ML-r²SCAN gives orthorhombic rhenium boride Re8B11 (Imm2, No. 44) a cohesive energy with spin-orbit coupling of 6.92 eV/atom. ML-r²SCAN gives monoclinic intermetallic Ca3Ti2Sn4 (C2/m, No. 12) a cohesive energy with spin-orbit coupling of 3.67 eV/atom. ML-r2SCAN+rVV10 gives orthorhombic Bi2NTe (Cmcm, No. 63) a cohesive energy with spin-orbit coupling of 2.63 eV/atom. ML-r²SCAN predicts that tetragonal intermetallic Y3MgGa12 (P4/mmm, No. 123) has a cohesive energy with spin-orbit coupling of 3.34 eV/atom. ML-r²SCAN predicts that tetragonal Sc6ZnIn3Bi2Au12 (P4/nmm, No. 129) has a cohesive energy with spin-orbit coupling of 3.89 eV/atom. ML-r²SCAN predicts that monoclinic intermetallic Ca2Ag2Zn3 (C2/m, No. 12) has a cohesive energy with spin-orbit coupling of 2.32 eV/atom. ML-r²SCAN predicts that tetragonal intermetallic In2GaFe4Sn (I41/amd, No. 141) has a cohesive energy with spin-orbit coupling of 3.46 eV/atom. ML-r²SCAN predicts that tetragonal titanium bismuth antimonide Ti5BiSb2 (I4/mcm, No. 140) has a cohesive energy with spin-orbit coupling of 4.22 eV/atom. ML-r²SCAN predicts that tetragonal intermetallic ScCo7Ga16 (I4/mmm, No. 139) has a cohesive energy with spin-orbit coupling of 3.58 eV/atom. ML-r²SCAN gives rhombohedral intermetallic Pd6TaIn (R-3m, No. 166) a cohesive energy with spin-orbit coupling of 4.82 eV/atom. ML-r²SCAN gives VZrCS (P-4m2) a cohesive energy with spin-orbit coupling of 6.29 eV/atom. ML-r²SCAN predicts that tetragonal intermetallic SrMgAu2Cu (I-4m2, No. 119) has a cohesive energy with spin-orbit coupling of 3.42 eV/atom.